Compound & Theory & Remark & Valence band step from the second layer to the first layer [eV] \\
\hline
junction between KTa₀.₅Sb₀.₅O₃ and potassium tantalate on a (001) SrTiO₃ substrate & an ML model of a dielectric-dependent hybrid + SOC & this method failed a lab check & -0.38 \\
BaHf0.75Ti0.25O3/La0.5Y0.5LuO3 on KNbO3(001) & an ML model of a dielectric-dependent hybrid + SOC & this method failed a lab check & -0.75 \\
junction between β-AlGaO₃ and β-Ga₂O₃ on a (010) β-Al₁.₂₅Ga₀.₇₅O₃ substrate & an ML model of a dielectric-dependent hybrid + SOC & this method failed a lab check & -0.01 \\
LaAlO3/NaNbO3 on PbSnO3(001) & an ML model of a dielectric-dependent hybrid + SOC & this method failed a lab check & -0.12 \\